# A fitted model's guesses for materials that may not exist (not simulated directly)

ML-DFT-r2SCAN gives the Y6Mn3ZnIr2(0001) surface [P-6m2, no. 187] an E_vac − EF of 3.17 eV. ML-DFT-r2SCAN predicts that the La2NiMn2(010) surface [Cmce, no. 64] has an E_vac − EF of 2.68 eV.